Predictions of a model fitted to DFT for materials that may not exist (not simulated directly)

Formula & Space group & System & Functional & Remark & Result \\
\hline
In0.0625Al0.25Ga0.6875N/In0.1875Al0.8125N on GaN(0001) & - & - & ML-HSE06 + SOC & this method failed a lab check & CBO (In0.1875Al0.8125N relative to In0.0625Al0.25Ga0.6875N) 0.22 eV \\
NbGeO4 & Cmmm & (010) surface, from the bulk band edges & ML-HSE06 hybrid DFT & - & VBM depth below vacuum 6.09 eV \\